Machine-learning estimates, not calculations

SnSe(100) (Pnma) on top of ZnSb(001) (Pbca) by ML-estimated r²SCAN+rVV10 => ideal work of separation 0.29 J m-2
TiAl₃(101) (I4/mmm) on top of ZnWO₄(010) (P2/c) by ML-estimated r²SCAN+rVV10 (remark: this method failed a lab check: work of separation) => ideal work of separation 1.85 J m-2
YMg(100) (Pm3̄m) on top of NbN(100) (Fm3̄m) by ML-estimated r²SCAN+rVV10 => ideal work of separation 2.28 J m-2
P63/mmc Cd(0001) on F-43m GaAs(110) by ML-estimated r²SCAN+rVV10 (remark: this method failed a lab check: work of separation) => ideal work of separation 0.65 J m-2
P4/nmm InBi(001) on Pm-3m Ca3SnO(100) by ML-estimated r²SCAN+rVV10 (remark: this method failed a lab check: work of separation) => ideal work of separation 0.88 J m-2
ZrSi(010) (Cmcm) on top of HfSi(110) (Pnma) by ML-estimated r²SCAN+rVV10 => ideal work of separation 2.58 J m-2
La₄Ti₃O₁₂(101̄4) (R3̄) on top of RbF(100) (Fm3̄m) by ML-estimated r²SCAN+rVV10 => ideal work of separation 0.68 J m-2
Sm(0001) (P6₃/mmc) on top of Nb₄AlC₃(0001) (P6₃/mmc) by ML-estimated r²SCAN+rVV10 => ideal work of separation 3.24 J m-2
TiSi₂(010) (Cmcm) on top of MoSi₂(001) (I4/mmm) by ML-estimated r²SCAN+rVV10 => ideal work of separation 3.31 J m-2
Ta₂GaC(0001) (P6₃/mmc) on top of NbIr(100) (P4/mmm) by ML-estimated r²SCAN+rVV10 => ideal work of separation 5.82 J m-2
NbIr(101) (P4/mmm) on top of Ag₂ZnSnS₄(110) (I4̄2m) by ML-estimated r²SCAN+rVV10 (remark: this method failed a lab check: work of separation) => ideal work of separation 2.32 J m-2
W₂C(101) (Pbcn) on top of WTe₂(001) (Pmn2₁) by ML-estimated r²SCAN+rVV10 => ideal work of separation 1.74 J m-2
BaTiO₃(110) (P4mm) on top of Ca₃Ti₂O₇(100) (Cmc2₁) by ML-estimated r²SCAN+rVV10 => ideal work of separation 0.73 J m-2
Fe₂B(211) (I4/mcm) on top of KF(100) (Fm3̄m) by ML-estimated r²SCAN+rVV10 (remark: this method failed a lab check: work of separation) => ideal work of separation 0.46 J m-2
Ba₂Nb₅O₉(001) (P4/mmm) on top of MoSi₂(101) (I4/mmm) by ML-estimated r²SCAN+rVV10 => ideal work of separation 1.61 J m-2
Pbcn V2C(110) on I4/mmm WSi2(001) by ML-estimated r²SCAN+rVV10 => ideal work of separation 4.81 J m-2
SrSn(111) (Cmcm) on top of Ti₃B₄(001) (Immm) by ML-estimated r²SCAN+rVV10 => ideal work of separation 1.67 J m-2
I4/mcm CuAl2(211) on Pm-3m TaIr3(111) by ML-estimated r²SCAN+rVV10 => ideal work of separation 4.28 J m-2
TiN(100) (Fm3̄m) on top of MgAg(100) (Pm3̄m) by ML-estimated r²SCAN+rVV10 => ideal work of separation 1.19 J m-2
Ir(111)/rutile-type IrO₂(110) by ML-estimated r²SCAN+rVV10 (remark: this method has passed no lab check, and failed one on pairs that react) => ideal work of separation 2.35 J m-2
Ru(0001) (P6₃/mmc) on top of NbSb₂(101̄) (C2/m) by ML-estimated r²SCAN+rVV10 => ideal work of separation 2.67 J m-2
Ti(101̄0) (P6₃/mmc) on top of MgH₂(110) (P4₂/mnm) by ML-estimated r²SCAN+rVV10 (remark: this method failed a lab check: work of separation) => ideal work of separation 2.52 J m-2
NiB(110) (Cmcm) on top of LaPd₃(111) (Pm3̄m) by ML-estimated r²SCAN+rVV10 => ideal work of separation 2.82 J m-2
IrO₂(100) (P4₂/mnm) on top of Sr(101̄1) (P6₃/mmc) by ML-estimated r²SCAN+rVV10 => ideal work of separation 4.52 J m-2
W₅Si₃(100) (I4/mcm) on top of InTe(100) (Fm3̄m) by ML-estimated r²SCAN+rVV10 => ideal work of separation 1.72 J m-2
CoSn₂(100) (I4/mcm) on top of Mo₃Ge(110) (Pm3̄n) by ML-estimated r²SCAN+rVV10 => ideal work of separation 3.98 J m-2
Ba₃SnO(110) (Pm3̄m) on top of Mg(101̄0) (P6₃/mmc) by ML-estimated r²SCAN+rVV10 => ideal work of separation 0.84 J m-2
Pm-3m ThTe(100) on P-43n Ag3PO4(100) by ML-estimated r²SCAN+rVV10 (remark: this method failed a lab check: work of separation) => ideal work of separation 3.77 J m-2
ZrO₂(100) (Pca2₁) on top of K₃OI(100) (Pm3̄m) by ML-estimated r²SCAN+rVV10 => ideal work of separation 2.03 J m-2
TiGa₃(001) (I4/mmm) on top of AgScSe₂(101̄2) (P3̄m1) by ML-estimated r²SCAN+rVV10 (remark: this method failed a lab check: work of separation) => ideal work of separation 1.67 J m-2
Nb₂C(011) (Pnma) on top of Pd₄Se(100) (P4̄2₁c) by ML-estimated r²SCAN+rVV10 => ideal work of separation 4.16 J m-2
R-3m PtCoO2(11-20) on Fm-3m Ag(100) by ML-estimated r²SCAN+rVV10 => ideal work of separation 1.81 J m-2